ML-r2SCAN+rVV10 with HSE06 band edges gives a Na$_4$OI$_2$ (001) [I4/mmm]/KCl (100) [Fm$\bar{3}$m] heterostructure a VBO (Na$_4$OI$_2$ relative to KCl) of 2.28 eV.
ML-r2SCAN+rVV10 gives VN (100)/PtSe$_2$ monolayer an unrelaxed W$_{sep}$ of 0.81 J/m^2.
ML-r2SCAN with HSE06 band edges predicts that a vanadium-on-Bi antisite defect in BaBi$_6$O$_{20}$V$_4$ (space group No. 2) (at the chemical potential limit most favorable to the defect) (remark: further charges may be stable) has a defect formation energy with E$_F$ halfway between the VBM and CBM of 0.92 eV.
ML-r2SCAN with HSE06 band edges gives In on Zn's site in NiZn2InSe4 (space group I-42m) (remark: further charges may be stable) a transition level ε(1+/0) measured from the VBM of 1.25 eV.
ML-r²SCAN gives BaAl on top of ZrO$_2$ (remark: a learned potential made the glass; this method failed a lab check) a Φ$_m$,eff of 3.55 eV.
ML-r2SCAN+rVV10 predicts that amorphous Sc$_{0.66}$W$_{0.34}$O$_x$N$_y$ (N/(N+O) = 0.45) (remark: a learned potential made the glass) has a formation energy per atom of -2.41 eV per atom.
ML-HSE predicts that a Mo vacancy (VMo) in Ca$_3$MoN$_4$ (space group No. 31) (remark: further charges may be stable) has a transition level ε(1+/0) measured from the VBM of 2.32 eV.
ML-r2SCAN with HSE06 band edges gives Te vacancy in Ag2ZnSnTeS3 (space group Cm) (in the growth that favours it most) (remark: further charges may be stable) a defect formation energy with E$_F$ halfway between the VBM and CBM of 1.13 eV.
ML-r2SCAN+rVV10 with HSE06 band edges gives a RuAl$_2$ (001) [Fddd]/FeS$_2$ (100) [Pa$\bar{3}$] heterostructure a VBO (RuAl$_2$ relative to FeS$_2$) of 1.96 eV.
ML-r2SCAN+rVV10 gives Fm-3m TiN(100) on Imma BaAg2(011), fit 2 (remark: this method failed a lab check) a work of separation per unit area of 0.79 J/m^2.
ML-r²SCAN gives AuCu$_2$Sc$_{15}$Zn$_{12}$ (space group No. 81) an enthalpy of formation of -0.38 eV per atom.
ML-r²SCAN predicts that B$_3$Na$_6$O$_{15}$TeTl$_5$ (space group No. 18) (remark: without LO-TO splitting) has a highest phonon wavenumber at q = 0 (without LO–TO splitting) of 1294 1/cm.
ML-r²SCAN gives the (101) surface of Sc4Ge2O (space group I4/mmm) a surface formation energy of 1.21 J/m^2.
an ML model of a dielectric-dependent hybrid+SOC gives the PbTiO$_3$/Ba$_x$Sr$_{1-x}$TiO$_3$ (x = 0.5) heterojunction, strained to SrTiO$_3$ (001) (remark: this method failed a lab check) a CBO (Ba$_{0.5}$Sr$_{0.5}$TiO$_3$ relative to PbTiO$_3$) of 0.02 eV.
ML-r2SCAN+rVV10 gives K2ZnTe2 (space group Ibam) a lattice contribution to the thermal conductivity at 300 K (directional average, single isotope per element, r2SCAN + BTE) of 1.12 W/m-K.
ML-r²SCAN predicts that largely disordered NiZr on top of ZrO$_2$ (remark: a learned potential made the glass) has a rigid work of separation of 4.23 J/m^2.
ML-HSE06+SOC gives InAs/Zn0.3125Cd0.6875Se on InAs0.125P0.875(110) (remark: this method failed a lab check) a CBO (Zn$_{0.3125}$Cd$_{0.6875}$Se relative to InAs) of 0.25 eV.
ML-r2SCAN+rVV10 with HSE06 band edges gives a BeS (110) [F$\bar{4}$3m]/Rb$_2$TeCl$_6$ (100) [Fm$\bar{3}$m] heterostructure a VBO (BeS relative to Rb$_2$TeCl$_6$) of 0.07 eV.
ML-r2SCAN+rVV10 with HSE06 band edges gives Cu (100)/HfS$_2$ monolayer (remark: this method failed a lab check) an electron Schottky barrier of 0.29 eV.
ML-r²SCAN predicts that the zinc–gallium anti-site defect pair in Ga$_2$O$_5$Zn$_2$ (space group No. 61) (charge: 0) has a formation energy of a pair of neighbouring anti-site defects of 0.65 eV.
ML-r2SCAN+rVV10 gives 1T-TaSe$_2$/InSe monolayer an unrelaxed W$_{sep}$ of 0.24 J/m^2.
ML-HSE gives the Be$_3$K$_4$O$_5$(1 0 1) surface (space group No. 15) (from the bulk band edges) an ionization energy of 4.40 eV.
ML-r²SCAN gives S$_3$SeSnSr$_3$ (space group No. 15) a shear modulus of elasticity of 28.8 GPa.
ML-r²SCAN gives amorphous Si$_{0.76}$Sr$_{0.24}$O$_x$N$_y$ (N/(N+O) = 0.11) (remark: a learned potential made the glass) an estimated band gap including tail states of 3.71 eV.
ML-r²SCAN predicts that a ZrB$_{12}$/InP (110) Schottky contact has an interface energy of 1.54 J/m^2.
ML-r²SCAN predicts that HfSn on ZnS(110) has an interface energy of -0.06 J/m^2.
ML-r²SCAN gives CO$_3$Zr$_4$ (space group No. 221) a bulk modulus of 226 GPa.
ML-HSE gives an In vacancy (VIn) in In$_3$Na$_7$Se$_8$ (space group No. 2) (remark: further charges may be stable) a transition level ε(1+/0) measured from the VBM of 1.00 eV.
ML-r2SCAN+rVV10 with HSE06 band edges gives an Ag vacancy (VAg) in AgAlMg$_2$Te$_4$ (space group No. 121) (at the chemical potential limit most favorable to the defect) (remark: further charges may be stable) a defect formation energy with E$_F$ halfway between the VBM and CBM of 0.04 eV.
ML-r2SCAN+rVV10 predicts that Cs$_2$TeC$_{18}$H$_{18}$Br$_6$ (space group No. 164) has an estimated VBM–CBM gap of 0.84 eV.
ML-r2SCAN+rVV10 gives amorphous Zn55Hf26Nb19 oxide (remark: a learned potential made the glass) a Young's modulus of 103 GPa.
ML-r²SCAN gives the BaCu$_2$F$_7$(1 1 $\bar{2}$) surface (space group No. 15) a workfunction of 6.67 eV.